ML-r2SCAN+rVV10 gives GaCu2Ni3C4 [P-3m1] an ε2 at 2 eV excluding the intraband (Drude) term of 15.4.
ML-r2SCAN+U predicts that KZn(HCS₂)₃ [No. 15] has a negative ratio of transverse to axial strain of 0.296.
ML-DFT-r2SCAN gives OsO₂F₂ [No. 92] a cohesive energy of 4.59 eV atom⁻¹.
ML-r2SCAN+rVV10 gives TlRbAl2Br8 [R-3] an electron effective mass along c of 0.83 m_e.
ML-DFT-r2SCAN predicts that Sc₈C₃Bi [No. 166] has an elastic stiffness C44 of 22.5 GPa.
ML-r2SCAN+rVV10 gives Si₃SnSb₂ [No. 63] a real part ε1 of the complex permittivity for 633 nm light of 10.4.
ML-r2SCAN+rVV10 predicts that a-Sn₀.₆₉Ge₀.₁₅Al₀.₀₈La₀.₀₈O₁.₉₂ (remark: a learned potential made the glass) has a mean bond length of 2.072 Å.
ML-DFT-r2SCAN predicts that Ba₁₉ScP₂Ir₃Au₂ [No. 164] has a width of the photon-energy range with hyperbolic dispersion of 0.000 eV.